Estimates, from a fitted model

For each compound: ML-estimated thermal conductivity [W m⁻¹ K⁻¹]; ML-estimated rigidity modulus [GPa]; ML-estimated bulk modulus B [GPa]
VAg3Se4: 0.75, 9.2, 24
Ba1.6Sr0.4ZnWO6: 2.36, 59, 130
GdLiO8Se2 (C2/m, no. 12): 2.49, 30.5, 71
AsNdOS2: 1.73, 29.0, 60
Ge0.927Si0.103Te: 1.34, 19.7, 36
Rb6Sn2Zn: 0.58, 5.2, 12
CeKO8W2: 2.28, 37.7, 90
Mo3Na2S10Y2: 1.92, 26.6, 53
KLuO8Te2: 3.05, 40.7, 90
Ga1.23Sb0.77Te0.3: 9.2, 30.9, 55
FSe3Zn: 1.10, 16.5, 33
Yb0.15Lu2.85ScO6: 6.0, 78, 160
IrS3: 12.3, 86, 130
CsTe3Tl5: 0.355, 9.3, 19
CaH4O6Se: 1.37, 16.9, 40
Sm2GeS5: 1.37, 32.1, 68